formula & functional & remark & result \\
\hline
melt-quenched amorphous 74.2SiO$_2$–16.4Ta$_2$O$_5$–9.4La$_2$O$_3$ (mol%) & ML-HSE06 & a learned potential made the glass & estimated band gap (tail states included) 5.29 eV \\
melt-quenched amorphous Si$_{13}$Ge$_8$Te$_{53}$Se$_{26}$ & ML-r2SCAN+D3 & a learned potential made the glass & estimated band gap E$_g$ excluding band-tail states 1.21 eV \\
melt-quenched amorphous Ga$_8$Ge$_{10}$Se$_{82}$ & ML-HSE06 & a learned potential made the glass & estimated band gap E$_g$ excluding band-tail states 2.10 eV \\
melt-quenched amorphous Si$_{0.74}$Sr$_{0.26}$O$_{0.907}$N$_{0.556}$ & ML-HSE06 & a learned potential made the glass & estimated band gap (tail states included) 4.22 eV \\
melt-quenched amorphous Si$_{12}$Se$_{61}$Te$_{27}$ & ML-HSE06 & a learned potential made the glass & estimated band gap E$_g$ excluding band-tail states 1.83 eV \\
melt-quenched amorphous Ge$_{16}$Se$_{73}$Te$_{11}$ & ML-HSE06 & a learned potential made the glass & estimated band gap E$_g$ excluding band-tail states 2.09 eV \\
melt-quenched amorphous As$_{42}$S$_{58}$ & ML-HSE06 & a learned potential made the glass & estimated band gap E$_g$ excluding band-tail states 2.66 eV \\
melt-quenched amorphous Al$_{0.95}$Sc$_{0.05}$ON$_{0.333}$ & ML-r2SCAN & a learned potential made the glass & estimated band gap (tail states included) 3.15 eV \\
amorphous As32Si25Se43 & ML-r2SCAN+D3 & a learned potential made the glass & estimated band gap E$_g$ excluding band-tail states 1.89 eV \\
melt-quenched amorphous As$_{28}$Ge$_7$Te$_{65}$ & ML-r2SCAN+D3 & a learned potential made the glass & estimated band gap E$_g$ excluding band-tail states 0.99 eV \\
amorphous Mg58Ga23Ta13Al6 oxide & ML-r2SCAN & a learned potential made the glass & estimated band gap (tail states included) 3.69 eV \\
melt-quenched amorphous As$_{24}$Ge$_{29}$Sb$_{14}$Se$_{33}$ & ML-HSE06 & a learned potential made the glass & estimated band gap E$_g$ excluding band-tail states 1.57 eV \\